Estimates for ideal, clean interfaces

surrogate r²SCAN+rVV10 predicts that a cubic NdMg2 (111)/tetragonal CsAgO (101) junction (remark: this method failed a lab check: work of separation) has a work of separation of 1.2 J/m².
surrogate r²SCAN+rVV10 predicts that a tetragonal Nb4O5 (100)/orthorhombic MoGe2 (001) junction has a work of separation of 2.98 J/m².
surrogate r²SCAN+rVV10 predicts that a cubic ScRh3 (111)/rhombohedral RbTbSe2 (10-14) junction (remark: this method failed a lab check: work of separation) has a work of separation of 1.42 J/m².
surrogate r²SCAN+rVV10 gives a cubic TiC (100)/cubic Ni (111) junction a work of separation of 3.47 J/m².
surrogate r²SCAN+rVV10 predicts that a cubic Nb3Sn (100)/tetragonal Hf2Ge (101) junction has a work of separation of 3.75 J/m².
surrogate r²SCAN+rVV10 predicts that a hexagonal YGa2 (0001)/hexagonal Ti (10-10) junction has a work of separation of 3.31 J/m².
surrogate r²SCAN+rVV10 gives an orthorhombic CaAg (001)/orthorhombic Ru5Si3 (110) junction a work of separation of 2.76 J/m².
surrogate r²SCAN+rVV10 predicts that Fm-3m Rh(100) on I4/mmm Gd2BiO2(001) has a work of separation of 3.8 J/m².
surrogate r²SCAN+rVV10 predicts that P63/mmc Ti2AlN(0001) on Pm-3m Rb3AuO(110) (remark: this method failed a lab check: work of separation) has a work of separation of 1.05 J/m².
surrogate r²SCAN+rVV10 gives Pm-3m LiTl(111) on P6/mmm SrPd5(0001) a work of separation of 2.88 J/m².
surrogate r²SCAN+rVV10 predicts that a cubic Ni (100)/rhombohedral MnTiO3 (01-12) junction (remark: this method failed a lab check: work of separation) has a work of separation of 1.64 J/m².
surrogate r²SCAN+rVV10 gives a hexagonal Sm (0001)/cubic YMg (110) junction a work of separation of 1.93 J/m².
surrogate r²SCAN+rVV10 predicts that a cubic NiMnSb (111)/rhombohedral KYS2 (0001) junction (remark: this method failed a lab check: work of separation) has a work of separation of 0.5 J/m².
surrogate r²SCAN+rVV10 predicts that a cubic TbZn (100)/monoclinic ZrO2 (110) junction (remark: this method failed a lab check: work of separation) has a work of separation of 2.13 J/m².
surrogate r²SCAN+rVV10 gives a cubic ZrIr3 (100)/orthorhombic As2O5 (100) junction (remark: this method failed a lab check: work of separation) a work of separation of 3.15 J/m².
surrogate r²SCAN+rVV10 gives an orthorhombic KNbO3 (100)/tetragonal CaGeN2 (001) junction a work of separation of 1.15 J/m².